# Properties predicted by machine learning for real and hypothetical materials

According to ML-r2SCAN with HSE06's shift, a-TeAlOxNy (Te:Al = 60:40, O:N = 82:18) (remark: a learned potential made the glass; this method failed a lab check) has an estimated Tauc gap of 3.4 eV.
According to ML-r2SCAN with HSE06's shift, a-Nb0.46Bi0.29K0.13Si0.12O1.89 (remark: a learned potential made the glass; this method failed a lab check) has an estimated Tauc gap of 4.0 eV.
According to ML-r2SCAN with HSE06's shift, a-Ta0.56Zr0.36Y0.08O2.24 (remark: a learned potential made the glass; this method failed a lab check) has an estimated Tauc gap of 4.8 eV.
According to ML-r2SCAN with HSE06's shift, amorphous Hf59Fe41 oxide (remark: a learned potential made the glass; this method failed a lab check) has an estimated Tauc gap of 4.2 eV.
At the ML-r2SCAN with HSE06's shift level, a-Y0.66Si0.19Zr0.11Ba0.04O1.63 (remark: a learned potential made the glass; this method failed a lab check) shows an estimated Tauc gap of 5.5 eV.
At the ML-r2SCAN with HSE06's shift level, a-SiZrOxNy (Si:Zr = 91:9, O:N = 83:17) (remark: a learned potential made the glass; this method failed a lab check) shows an estimated Tauc gap of 4.8 eV.
At the ML-r2SCAN with HSE06's shift level, a-Zn0.74La0.26O1.13 (remark: a learned potential made the glass; this method failed a lab check) shows an estimated Tauc gap of 3.1 eV.
At the ML-r2SCAN with HSE06's shift level, amorphous Sb8Si31Ge11Te50 (remark: a learned potential made the glass; this method failed a lab check) shows an estimated Tauc gap of 0.9 eV.
At the ML-r2SCAN with HSE06's shift level, a-Hf0.66Si0.18Nb0.16O2.08 (remark: a learned potential made the glass; this method failed a lab check) shows an estimated Tauc gap of 4.5 eV.
At the ML-r2SCAN with HSE06's shift level, a-Al0.35Hf0.17As0.19Se0.29 (remark: a learned potential made the glass; this method failed a lab check) shows an estimated Tauc gap of 2.3 eV.
At the ML-r2SCAN with HSE06's shift level, amorphous Ta71Ti19Zn10 oxide (remark: a learned potential made the glass; this method failed a lab check) shows an estimated Tauc gap of 4.4 eV.
According to ML-r2SCAN with HSE06's shift, a-Ta0.91Hf0.05Ti0.04O2.455 (remark: a learned potential made the glass; this method failed a lab check) has an estimated Tauc gap of 4.6 eV.
At the ML-r2SCAN with HSE06's shift level, a-Ta0.7Nb0.16La0.14O2.36 (remark: a learned potential made the glass; this method failed a lab check) shows an estimated Tauc gap of 4.5 eV.
At the ML-r2SCAN with HSE06's shift level, a-Nb0.8Hf0.2O2.4 (remark: a learned potential made the glass; this method failed a lab check) shows an estimated Tauc gap of 4.2 eV.
At the ML-r2SCAN with HSE06's shift level, amorphous Zr53Sc34Al13 oxynitride with 22% N (remark: a learned potential made the glass; this method failed a lab check) shows an estimated Tauc gap of 3.7 eV.
At the ML-r2SCAN with HSE06's shift level, a-Si0.61P0.33Lu0.06O2.135 (remark: a learned potential made the glass; this method failed a lab check) shows an estimated Tauc gap of 7.4 eV.